ML-r2SCAN+rVV10 gives the (130) face of orthorhombic Cr3 S1 (Cmcm) a work function φ of 4.07 eV.
ML-DFT-r2SCAN predicts that the (20-23) face of hexagonal Al2 Ge1 Ni3 (P6₃/mmc) has a work function φ of 4.53 eV.
ML-DFT-PBEsol predicts that the (001) face of tetragonal Hf1 N2 Sc1 (I4₁/amd) has a work function φ of 2.02 eV.
ML-DFT-r2SCAN predicts that the (111) surface of Co5RhPt2 (I4mm) has a work function φ of 4.75 eV.